W(111)/antimonene monolayer; ML-r2SCAN+rVV10; unrelaxed work of separation: 4.4 J/m²
Pd(110)/α-In₂Se₃ monolayer (octahedral In down); ML-r2SCAN+rVV10; unrelaxed work of separation: 1.8 J/m²
HfSiS/MoSSe monolayer (S side down); ML-r2SCAN+rVV10; unrelaxed work of separation: 0.3 J/m²
Cd(101̄0)/SnSe monolayer; ML-r2SCAN+rVV10; unrelaxed work of separation: 0.6 J/m²
monolayer ZrS2 on Ag(110); ML-r2SCAN+rVV10; unrelaxed work of separation: 0.9 J/m²
Ga(010)/phosphorene monolayer; ML-r2SCAN+rVV10; unrelaxed work of separation: 1.1 J/m²
Sc(101̄0)/α-In₂Se₃ monolayer (tetrahedral In down); ML-r2SCAN+rVV10; unrelaxed work of separation: 6.5 J/m²
VTe₂/WSSe monolayer (Se side down); ML-r2SCAN+rVV10; unrelaxed work of separation: 0.3 J/m²